| compound | space group | system | method | remark | trap level Et − Ev (0/+) [eV] |
|---|---|---|---|---|---|
| MgHg2Se3 | Imm2 | H(i) | ML-HSE06 hybrid DFT | further charges may be stable | 0.98 |
| CdAl4As4O | R3m | v(Al) | ML-HSE06 hybrid DFT | further charges may be stable | 0.50 |
| AuInSnS3 | Cmcm | Cu on In's site | ML-r2SCAN+rVV10 with HSE06 band edges | further charges may be stable | 0.04 |
| MgZn2O3 | Imm2 | F(O) | ML-r2SCAN with HSE06 band edges | further charges may be stable | 3.19 |